# ML estimates for materials that may not exist (not first-principles results)

the Pr3Si2O8Br (20-1) surface (space group C2/c) was studied in ML-r2SCAN meta-GGA, where its surface energy per unit area equals 0.88 J/m2.